Predictions of a model fitted to DFT for known or invented materials (not simulated directly):

HfIr3 contact on ZnO(0001) by ML-r2SCAN => interfacial energy σ -0.5 J m⁻²